Estimates from a network trained on simulations for real and hypothetical materials (not simulated directly).

tetragonal NbP(001)/cubic BaSe(100) junction by ML-r2SCAN+rVV10 (remark: this method failed a lab check) -> work of separation 1.27 J/m²
cubic ZnGa₂O₄(110)/tetragonal HgCdTe₂(001) [zincblende (100)] junction by ML-r2SCAN+rVV10 (remark: this method failed a lab check) -> work of separation 0.52 J/m²
tetragonal InGaP₂(112) [zincblende (110)]/cubic LaN(100) junction by ML-r2SCAN+rVV10 (remark: this method failed a lab check) -> work of separation 0.94 J/m²
β-BiF₃(010)/trirutile MgSb₂O₆(100) junction by ML-r2SCAN+rVV10 (remark: this method failed a lab check) -> work of separation 1.63 J/m²
hexagonal Cr₂AlC(0001)/cubic MnSe(100) junction by ML-r2SCAN+rVV10 (remark: this method failed a lab check) -> work of separation 2.53 J/m²
cubic SrF₂(110)/cubic Bi₄Si₃O₁₂(110) junction by ML-r2SCAN+rVV10 (remark: this method failed a lab check) -> work of separation 0.67 J/m²
F-43m CdTe(110) on C2/m TaAs2(20-1) by ML-r2SCAN+rVV10 (remark: this method failed a lab check) -> work of separation 0.75 J/m²
monoclinic Nb₂Se(001)/sillenite-type Bi₁₂GeO₂₀(100) junction by ML-r2SCAN+rVV10 (remark: this method failed a lab check) -> work of separation 1.10 J/m²